Estimates from a network trained on simulations for known or invented materials (not simulated directly).

* Pnna BiNbO$_4$(010)/P6$_3$/mmc WB$_2$(0001) interface: ML-r²SCAN+rVV10 (remark: this method failed a lab check) interface separation energy 2.3 J/m2